Approximate values from a learned model for known or invented materials (not calculations):

We ran ML-HSE06 + SOC on Cd0.3125Mg0.6875S0.5625Te0.4375/AlP on InAs(001) (remark: this method failed a lab check) and found that its conduction band offset ΔE$_c$ (positive if lower in Cd$_{0.3125}$Mg$_{0.6875}$S$_{0.5625}$Te$_{0.4375}$) is -0.53 eV.